ML estimates for materials that may not exist (not simulated directly):

amorphous SiO2/HfO2 with an oxide layer of 50% Sr and 50% Zr
functional: ML-r²SCAN
remark: a learned potential made the glass; this method failed a lab check; the HfO2 is largely crystalline
threshold shift: -0.69 V

amorphous SiO2–HfO2 dielectric stack incorporating a layer of Pr–Sc–O with cation fractions of 75% Pr and 25% Sc
functional: ML-r²SCAN
remark: a learned potential made the glass; this method failed a lab check; the HfO2 is largely crystalline
threshold shift: -0.52 V

amorphous SiO2–HfO2 dielectric stack incorporating a layer of Ac–Ga–O with cation fractions of 75% Ac and 25% Ga
functional: ML-r²SCAN
remark: a learned potential made the glass; this method failed a lab check; the HfO2 is largely crystalline
threshold shift: -0.50 V

amorphous SiO2/HfO2 with an oxide layer of 50% La and 50% V, at 10.9×10¹⁴ cations/cm²
functional: ML-r²SCAN
remark: a learned potential made the glass; this method failed a lab check; the HfO2 is largely crystalline
threshold shift: -0.39 V

amorphous SiO2–HfO2 dielectric stack incorporating a layer of Rb–Y–O with cation fractions of 50% Rb and 50% Y
functional: ML-r²SCAN
remark: a learned potential made the glass; this method failed a lab check; the HfO2 is largely crystalline
threshold shift: -1.26 V

amorphous SiO2–HfO2 dielectric stack incorporating a layer of Y–Nd–O with cation fractions of 75% Y and 25% Nd
functional: ML-r²SCAN
remark: a learned potential made the glass; this method failed a lab check; the HfO2 is largely crystalline
threshold shift: -0.45 V

amorphous SiO2–HfO2 dielectric stack incorporating a layer of Dy–Li–O with cation fractions of 50% Dy and 50% Li
functional: ML-r²SCAN
remark: a learned potential made the glass; this method failed a lab check; the HfO2 is largely crystalline
threshold shift: -0.68 V

amorphous SiO2–HfO2 dielectric stack incorporating a layer of Ti–P–O with cation fractions of 75% Ti and 25% P
functional: ML-r²SCAN
remark: a learned potential made the glass; this method failed a lab check; the HfO2 is largely crystalline
threshold shift: -0.21 V

amorphous SiO2/HfO2 with an oxide layer of 75% Ho and 25% Ac
functional: ML-r²SCAN
remark: a learned potential made the glass; this method failed a lab check; the HfO2 is largely crystalline
threshold shift: -0.41 V

(Mg,Sc)O_x-inserted amorphous SiO2/HfO2 at a cation dose of 10.9×10¹⁴ cm⁻² (50% Mg, 50% Sc)
functional: ML-r²SCAN
remark: a learned potential made the glass; this method failed a lab check; the HfO2 is largely crystalline
threshold shift: -0.26 V

amorphous SiO2/HfO2 with an oxide layer of 50% Mo and 50% Zr, at 3.6×10¹⁴ cations/cm²
functional: ML-r²SCAN
remark: a learned potential made the glass; this method failed a lab check; the HfO2 is largely crystalline
threshold shift: -0.18 V

amorphous SiO2–HfO2 dielectric stack incorporating a layer of Sm–Ta–O with cation fractions of 75% Sm and 25% Ta
functional: ML-r²SCAN
remark: a learned potential made the glass; this method failed a lab check; the HfO2 is largely crystalline
threshold shift: -0.36 V

amorphous SiO2/HfO2 with an oxide layer of 75% Be and 25% Sr
functional: ML-r²SCAN
remark: a learned potential made the glass; this method failed a lab check; the HfO2 is largely crystalline
threshold shift: -0.31 V

amorphous SiO2/HfO2 with an oxide layer of 75% Ge and 25% V
functional: ML-r²SCAN
remark: a learned potential made the glass; this method failed a lab check; the HfO2 is largely crystalline
threshold shift: -0.13 V

amorphous SiO2/HfO2 with an oxide layer of 75% V and 25% La
functional: ML-r²SCAN
remark: a learned potential made the glass; this method failed a lab check; the HfO2 is largely crystalline
threshold shift: -0.32 V

amorphous SiO2–HfO2 dielectric stack incorporating a layer of In–Sr–O with cation fractions of 50% In and 50% Sr
functional: ML-r²SCAN
remark: a learned potential made the glass; this method failed a lab check; the HfO2 is largely crystalline
threshold shift: -0.78 V